Properties predicted by machine learning for materials that may not exist (not first-principles results)

We ran an ML model of the study of a defect (r2SCAN, against HSE06's band edges) on Ti$_{Ta}$ in La3 O7 Ta1 (space group Cmcm) (remark: further charges may be stable) and found that its ΔE$_{f}$ of the defect at midgap under optimal growth conditions for its formation is -0.4 eV. We ran ML-DFT-r2SCAN on a-Al–Si–Ta–La–O–N (12.2 at.% Al, 9.6 at.% Si, 8.9 at.% Ta, 6.3 at.% La, 50.4 at.% O and 12.6 at.% N) (remark: a learned potential made the glass) and found that its ε$_{s}$ is 13. We ran ML-r2SCAN+U on Ir5 Mg11 O16 (space group P4/mmm) and found that its B$_{0}$ is 188 GPa. We ran ML-r2SCAN+rVV10 on SrZnSb (space group C2/m) and found that its effective mass of electrons is 0.4 m_0. We ran ML-r2SCAN with HSE06's shift on amorphous Y59Ir41 oxynitride with 52% N (remark: a learned potential made the glass; this method failed a lab check) and found that its estimated Tauc optical gap is 2.9 eV. When the (11-23) surface of BaZr(BO3)2 (space group R-3c) (from the bulk band edges) is calculated with ML-DFT-r2SCAN, the ionisation energy is 6.7 eV. When Pm-3m LaPd3(110) on P-62m Pd2Si(10-10) is calculated with ML-r2SCAN+rVV10 (remark: this method failed a lab check), the work of separation W$_{sep}$ is 3.4 J/m2. When amorphous Si57Y43 oxynitride with 31% N is calculated with ML-r2SCAN with HSE06's shift (remark: a learned potential made the glass; this method failed a lab check), the estimated Tauc optical gap is 4.7 eV.